We used a machine-learned model to estimate what the named method would give for every value below; these are not calculations or measurements. Some random noise has been added.

At the estimated HSE level, the binding energy (positive if they attract) (between neutral defects) for the S-Cu pair (S<sub>i</sub>–Cu<sub>i</sub>) in diamond (carbon) is 4.9 eV.
If estimated HSE is used for Li on Si's site next to interstitial C in diamond cubic Si (Fd-3m), the resulting pair binding energy (energy cost of separating the pair) for neutral defects is 3.53 eV.
Estimated HSE puts the binding energy (positive if they attract) (between neutral defects) for the Ru_i-Si_W complex in 2H-S2W at 2.1 eV.
Checked the estimated r²SCAN segregation energy (minimum dopant energy over interface sites minus its energy within the semiconductor) for interstitial boron at an interface site in the dihafnium silicide/SiGe(001) stack (remark: an idealized interface) and got -4.1 eV.
Q: What is the estimated HSE pairing energy (neutral pair from neutral constituents, positive means attraction) for the (Ga_Zn + Ge_Zn) complex in ZnSe? A: 0.70 eV.
According to estimated r²SCAN, the film-substrate work of separation (including relaxation, with the impurity remaining on the surface where it is more stable) for a layer of iridium(111) on a substrate of palladium silicide (11-21) (Fe2P structure) with 9.4 atoms/nm² of sulfur sandwiched between them (remark: not checked against measurements) equals 0.7 J m-2.
The value we adopt for the estimated r²SCAN interfacial work of separation (both surfaces relaxed, impurity retained by the one that binds it more strongly) of the interface between cobalt aluminide (110) and tantalum nitride (10-10) (tungsten carbide structure) containing 2.6e14 atoms/cm² of sulfur (remark: not checked against measurements) is 0.1 J m-2.
We consider a defect pair of Cr substituting for Al and an interstitial Ni atom (Cr(Al)–Ni(i)) in alpha-Al2O3, for which the estimated HSE binding energy of the complex for neutral pair from neutral constituents (energy released on pairing) is 2.2 eV.
Question: For one arsenic atom in place of a host Si atom at the interface between Hf5Ge3 and silicon(111) (remark: an idealized interface), what is the interface segregation energy in estimated r²SCAN? Answer: about -0.9 eV.
Within estimated HSE, the pair binding energy (energy released on pairing) for neutral pair from neutral constituents for the Coᵢ-Fᵢ complex in zinc-blende Si₀.₅Ge₀.₅ (F4̄3m, alloy with ordered site occupancy) comes to 1.1 eV.
Result for As on Si's site next to Be on Si's site in zinc-blende SiGe (F-43m, an ordered alloy), estimated HSE level, binding energy (positive if they attract) (between neutral defects): 1.48 eV.
The table lists the estimated HSE binding energy (positive if they attract) (between neutral defects) for a vacancy of Mg next to Hf on Mg's site in MgO (Fm-3m) as 6.3 eV.
[estimated r²SCAN+rVV10] The relaxed film-substrate work of separation for the interface between AgMg(110) and Si-terminated titanium silicon carbide (0001) (312 MAX structure) containing 7.8e14 hydrogen atoms per square centimetre (remark: this method has passed no lab check, and failed one on pairs that react) is 1.17 J m-2.
The predicted interfacial work of separation for an overlayer of rhodium(111) on platinum silicide (011) (MnP structure) with fluorine at 3.2 atoms per nm² at the buried interface (remark: this method has passed no lab check, and failed one on pairs that react), using estimated r²SCAN+rVV10, is 1.9 J m-2.
With estimated HSE, the stepwise interstitial binding energy for a single niobium interstitial attached to a single In4V defect in Ge (remark: all defects neutral) is 1.48 eV.
This section concerns the chlorine–chlorine complex (Cl_O–Clᵢ) in cubic scandium sesquioxide (Ia-3), whose association energy for neutral pair from neutral constituents (isolated defects minus complex) in estimated HSE is 3.47 eV.
The estimated HSE result for the association energy (positive means attraction) for neutral pair from neutral constituents of a C_i-Sb_O pair in alpha-quartz silica (No. 154) is about 3.04 eV.
Note on the complex formed when an interstitial aluminum atom joins a vacancy with three In on neighbouring lattice sites in diamond-cubic Ge (Fd-3m): capture energy (drop in energy on adding one neutral interstitial to the neutral cluster) with estimated HSE is 2.4 eV.
